{"compound": "crystalline Zr3AlC4 on amorphous Al2O3 with 7 O/nm² between them", "method": "ML-DFT (r2SCAN)", "remark": "a learned potential made the glass; this method failed a lab check", "Φm,eff [eV]": 4.30}
{"compound": "crystalline NbTaC2 on amorphous Al2O3 with 7 O/nm² between them", "method": "ML-DFT (r2SCAN)", "remark": "a learned potential made the glass; this method failed a lab check", "Φm,eff [eV]": 4.53}
{"compound": "alumina/crystalline niobium nitride interface", "method": "ML-DFT (r2SCAN)", "remark": "a learned potential made the glass; this method failed a lab check", "Φm,eff [eV]": 3.42}
{"compound": "zirconia/crystalline Y3Nb interface, with 2 interfacial O atoms per nm²", "method": "ML-DFT (r2SCAN)", "remark": "a learned potential made the glass; this method failed a lab check", "Φm,eff [eV]": 3.45}